# Learned estimates of DFT results for possibly hypothetical materials (not first-principles results)

| Compound | Symmetry | Case | Theory | Ionization potential [eV] |
|---|---|---|---|---|
| (100)-oriented BaPd2Se3 surface | P212121 | - | ML-r2SCAN | 4.44 |
| Tl3MnBr5 | I4/mcm | (110) surface | ML-r2SCAN+U+rVV10 | 6.26 |
| (001)-oriented Fe(SCF)2 surface | C2/m | - | ML-r2SCAN | 5.14 |
| (100)-oriented Ca23CuHf4O32 surface | Cm | - | ML-r2SCAN+U | 4.18 |
| (100)-oriented CoIrP4 surface | P21 | - | ML-r2SCAN | 5.41 |
| (010)-oriented HgWO4 surface | P2/c | - | ML-r2SCAN+rVV10 | 7.49 |
| (010)-oriented Ca4ScInAl2O10 surface | P21/c | - | ML-PBEsol | 5.92 |
| Ag2MgO2 | R-3m | (11-23) surface | ML-r2SCAN+rVV10 | 5.06 |
| (102)-oriented HgBeSe2 surface | I-42d | - | ML-r2SCAN | 5.92 |
| (001)-oriented Pt2P2O7 surface | C2/c | - | ML-r2SCAN | 6.66 |
| (332)-oriented Na3InN2 surface | Ia-3 | - | ML-r2SCAN | 2.74 |
| (001)-oriented LiTl3Zr2S6 surface | C2/m | - | ML-r2SCAN | 4.62 |
| CdAl4Sb4S | R3m | (11-20) surface | ML-r2SCAN+rVV10 | 5.21 |
| (100)-oriented HgAsO2 surface | P21/c | - | ML-r2SCAN+rVV10 | 6.02 |
| (0001)-oriented Te2SO9 surface | P-3c1 | - | ML-r2SCAN+rVV10 | 8.16 |
| (110)-oriented Ca6Pd3O6(BO3)2 surface | Cmmm | - | ML-r2SCAN | 3.85 |
| Na2Pd3PtS6 | R-3m | (0001) surface | ML-r2SCAN | 4.15 |
| AgAlSiO4 | I-4 | (211) surface | ML-r2SCAN | 6.30 |
| (71-1)-oriented Sr2Ag2USe5 surface | C2/m | - | ML-r2SCAN+rVV10 | 4.72 |
| (0001)-oriented InAlS3 surface | P-3m1 | - | ML-r2SCAN+rVV10 | 7.17 |
| Sr2LiGeO6 | P21/m | (12-1) surface | ML-r2SCAN | 5.57 |
| (10-12)-oriented AlPO4 surface | P3121 | - | ML-r2SCAN+rVV10 | 7.80 |
| (0001)-oriented Bi4As2Te3 surface | P-3m1 | - | ML-r2SCAN+rVV10 | 5.38 |
| (130)-oriented Au3P11 surface | Cm | - | ML-r2SCAN | 5.12 |